Estimates, from a fitted model

# ML-estimated Young's modulus [GPa]
SmAgGe | 130
TiCoCO | 260
Er6Cr3C4Ir2 | 152
Ta0.4Ti0.6C | 517
Ti0.418Hf0.022Ta0.48V0.08C | 509
ZrNi2Ti0.99V0.01 | 104
Er2Dy2Y2Si6O21 | 170
Ni0.8835Rh0.0465S | 125